Compound & Symmetry & Theory & Estimated absorption onset energy minus bandgap [eV] \\
\hline
TlSiPo3 & P4/nmm & ML-r²SCAN+rVV10 shifted to the HSE06 gap & 0.364 \\
RuZrF$_8$ & C2/c & ML-r²SCAN+rVV10 shifted to the HSE06 gap & 0.095 \\
Ti$_2$P$_2$O$_{12}$Te & P1 & ML-r²SCAN shifted to the HSE06 gap & 0.079 \\
CaCu2SnS4 & I-42m & ML-r²SCAN shifted to the HSE06 gap & 0.049 \\